Estimated by a model fitted to DFT

BAs (F-43m), Be substituting B and migrating via a B vacancy in the +2 charge state, zinc-blende by estimated r2SCAN → rate-limiting migration barrier 3.07 eV
Ge (Fd-3m), fluorine migration by the interstitial mechanism, diamond-cubic, charge +1 by surrogate HSE06 → hopping barrier for long-range diffusion 1.52 eV
WC-type TaN, Ru on N moving with a neighbouring V_N by ML-r2SCAN → migration barrier 4.9 eV
GaN (P63mc), -3 state of Zn_Ga + V_Ga complex, wurtzite by ML-estimated r2SCAN → migration enthalpy 2.21 eV
HfO2 (Pca21), Mn interstitial [+2], polar orthorhombic by surrogate r2SCAN → energy barrier for diffusion (excluding formation) 2.83 eV
3C-silicon carbide (F-43m), diffusion of interstitial vanadium, 4+ charge state by ML-predicted r2SCAN → migration barrier 2.73 eV
tetragonal ZrO2, Au atom at an interstitial site in the +3 charge state by ML-estimated r2SCAN → migration barrier 2.19 eV
Pt (Fm-3m), F migration by the interstitial mechanism, fcc by surrogate r2SCAN → migration barrier 0.97 eV
Al2O3 (R-3c), migration of interstitial selenium, corundum, charge 0 by ML-estimated r2SCAN → energy barrier for diffusion (excluding formation) 1.57 eV
garnet Y3Al5O12, Ru on interstitial sites in the +2 charge state by estimated HSE06 → migration barrier 1.5 eV
Ti, P_Ti–V_Ti pair, hcp by surrogate r2SCAN → rate-limiting migration barrier 1.2 eV
CdTe (F-43m), Cr_i, q = +3, zinc-blende by ML-r2SCAN → migration barrier 1.04 eV
Ga2O3 (C2/m), interstitial H atom, q = -1, β-phase by surrogate HSE06 → migration barrier 0.96 eV
zinc-blende ZnS, Ni_Zn-V_Zn pair carrying total charge 0 by surrogate r2SCAN → activation energy for migration 1.55 eV
fluorite CaF2, substitutional Si on the Ca sublattice diffusing with a Ca vacancy in charge state 0 by ML-estimated r2SCAN → kinetic barrier to long-range diffusion 2.07 eV
fluorite-type NiSi2, Te_Ni–V_Ni complex by ML-predicted r2SCAN → migration barrier 3.5 eV